PbGe(BO₃)₂ (R3̄)
functional: ML-r²SCAN shifted to the HSE06 gap
n (E ∥ c, λ = 589 nm): 1.89

PdSi₃As₄ (I4̄2m)
functional: ML-r²SCAN shifted to the HSE06 gap
n (E ∥ c, λ = 589 nm): 5.03